Rough figures, taken from calculations and perturbed at random

Y2O3 (space group Ia-3), diffusing Fe interstitials in charge state 0, bixbyite, unpaired electrons: 2 | approximate r2SCAN | rate-limiting migration barrier (in all three dimensions) 1.09 eV
2H-MoS2 (space group P63/mmc), titanium replacing a molybdenum atom | approximate HSE06 | ε(-1/-2) referenced to the valence band edge 0.58 eV
monoclinic ZrO2 (space group P21/c), F in place of one O atom next to a vacancy on the O site | approximate HSE06 | binding energy of the 0 complex 0.22 eV
monoclinic HfO2, W_Hf-Y_Hf pair | approximate HSE06 | binding energy (positive if they attract) (W_Hf(+2) + Y_Hf(-1) → W_Hf–Y_Hf(+1)) 0.55 eV
crystalline InGaZnO4, with Ga and Zn ordered in rows, N on O's site next to Si on Ga's site | approximate HSE06 | ε(+2/+1) referenced to the valence band edge 0.73 eV
bixbyite Sc2O3, nearest-neighbor pair of a H interstitial and Mg on the Sc site | approximate HSE06 | energy gain upon Mg_Sc(-1) + H_i(+1) → Mg_Sc–H_i(0) 0.25 eV
wurtzite GaN (space group P63mc), nearest-neighbor pair of Sn at a Ga site and Si on the Ga site | approximate HSE06 | neutral complex dissociation energy -1.29 eV
anatase (TiO2), first-neighbour pair formed by N occupying one O site and the O vacancy | approximate HSE06 (remark: N_O–v_O(+1) is lower with its parts further apart; a level of N_O–v_O may be missing) | equilibrium binding energy at the conduction band's bottom 0.18 eV
zinc-blende InP, Si on In's site next to a vacancy of In | approximate HSE06 (remark: Si_In–v_In can rearrange into a lower defect; v_In(0) can rearrange into a lower defect; the host may rearrange around v_In(0); v_In can rearrange into a lower defect) | neutral-state association energy 1.3 eV
wurtzite AlN (space group P63mc), complex of Ti substituting for Al and Zr on the Al site | approximate HSE06 | transition level for 0/-1 relative to the VBM 4.64 eV
ZnS (space group F-43m), Be migration by the interstitial mechanism, zinc-blende, charge +2 | approximate r2SCAN | migration enthalpy (in all three dimensions) 0.95 eV
bixbyite In2O3, fluorine interstitial beside a N_O substitution | approximate HSE06 (remark: N_O–F_i(+1) can rearrange into a lower defect; the host may rearrange around N_O–F_i(+1); N_O–F_i can rearrange into a lower defect; F_i can rearrange into a lower defect) | binding energy (positive if they attract) (N_O(+2) + F_i(-1) → N_O–F_i(+1)) 1.48 eV
wurtzite ZnO, first-neighbour pair formed by Cu occupying one Zn site and S substituting for O | approximate HSE06 (remark: Cu_Zn–S_O can rearrange into a lower defect) | charge-conserving binding energy for Cu_Zn(+1) + S_O(0) + h⁺ → Cu_Zn–S_O(+2) 0.66 eV
diamond-cubic Ge (space group Fd-3m), nearest-neighbor pair of a F atom at an interstitial site and Sn in place of one Ge atom | approximate HSE06 | +1/-1 level, VBM-referenced -0.13 eV
BeO (space group P63mc), Ni migration by the interstitial mechanism, wurtzite, charge +2, unpaired electrons: 2 | approximate r2SCAN | migration barrier (within the (0 0 1) plane) 1.64 eV
C (space group Fd-3m), interstitial Sb atom with charge 0, diamond-cubic, unpaired electrons: 1 | approximate r2SCAN | migration energy (in all three dimensions) 6.08 eV
hafnon (HfSiO4), Si on the Hf site beside a F_O substitution | approximate HSE06 | thermodynamic +2/+1 level above the valence band 0.67 eV
4H-SiC, O interstitial with charge -2 | approximate HSE06 | hopping barrier for long-range diffusion (within the (0 0 1) plane) 3.06 eV
tetragonal rutile SnO2, tantalum at a tin site paired with a tin vacancy | approximate HSE06 (remark: the host may rearrange around Ta_Sn–v_Sn(0); Ta_Sn–v_Sn can rearrange into a lower defect; the host may rearrange around v_Sn(-1); v_Sn can rearrange into a lower defect) | defect-pair binding energy for Ta_Sn(+1) + v_Sn(-1) → Ta_Sn–v_Sn(0) 1.99 eV
ZnTe (space group F-43m), Sn migration by the interstitial mechanism, zinc-blende, charge +2 | approximate r2SCAN | energy barrier for diffusion (excluding formation) (in all three dimensions) 0.81 eV
YF3 (space group Pnma), As_int(-1), orthorhombic | approximate r2SCAN | activation energy for migration (in all three dimensions) 1.19 eV
zinc-blende GaAs, C_As-Te_As complex | approximate HSE06 | energy gain upon C_As(-1) + Te_As(+1) → C_As–Te_As(0) 0.32 eV
HfZrO4 (space group Pc), complex of substitutional Ga on the Hf sublattice and Sr in place of one Hf atom, an ordered alloy | approximate HSE06 (remark: some electrons of Ga_Hf(-3) may be the host's own; the host may rearrange around Ga_Hf(-3)) | binding energy with the Fermi level at the conduction band's bottom -0.41 eV
sapphire (Al2O3), first-neighbour pair formed by the O vacancy and a single Y atom replacing Al | approximate HSE06 (remark: a lower state of Y_Al–v_O(+3) may be missing) | fixed-charge binding energy (q = +3) 0.77 eV